Values estimated by a neural network for possibly hypothetical materials (not first-principles results)

Within ML-DFT (r2SCAN), B$_6$Se$_3$Ti$_5$Zr$_{10}$ (space group I4mm) is found to have a resistivity × MFP along the best axis of 17 ×10⁻¹⁶ Ω m².
Ag$_3$Co$_2$Sn$_3$ (space group P-62m) was studied in ML-DFT (r2SCAN), where its resistivity × MFP along the best axis equals 20 ×10⁻¹⁶ Ω m².
Within ML-DFT (r2SCAN), Au$_6$ScSn (space group P4/mmm) is found to have a resistivity × MFP along the best axis of 14 ×10⁻¹⁶ Ω m².
Ag$_3$BCd$_2$O$_6$ (space group C2/m) was studied in ML-DFT (r2SCAN), where its resistivity × MFP along the best axis equals 29 ×10⁻¹⁶ Ω m².
Ir2Pt3Cu (space group P4/mmm) was studied in ML-DFT (r2SCAN), where its resistivity × MFP along the best axis equals 5.4 ×10⁻¹⁶ Ω m².
Within ML-DFT (r2SCAN), Fe$_3$IrY$_3$ (space group Cmcm) is found to have a resistivity × MFP along the best axis of 22 ×10⁻¹⁶ Ω m².
Ge$_7$Rh$_{12}$Y$_2$ (space group R3) was studied in ML-DFT (r2SCAN), where its resistivity × MFP along the best axis equals 27 ×10⁻¹⁶ Ω m².
Within ML-DFT (r2SCAN), Co$_3$GaMg$_3$ (space group R-3m) is found to have a resistivity × MFP along the best axis of 17 ×10⁻¹⁶ Ω m².